# Learned estimates of DFT results for materials that may not exist (not first-principles results)

ML-r²SCAN predicts that the (110) surface plane of TaAlBa2S6 (Fm-3m) has an ionization energy of 5.8 eV.
ML-r²SCAN gives the (02-21) surface plane of NaAsS2 (R-3) an ionization energy of 5.3 eV.
ML-r²SCAN predicts that the (01-12) surface of K2NiSb2 (R-3m) has an ionization energy of 2.3 eV.
ML-r2SCAN+rVV10 gives the (001) surface of Sr2Pb2TeS3 (I4/mmm) an ionization energy of 4.7 eV.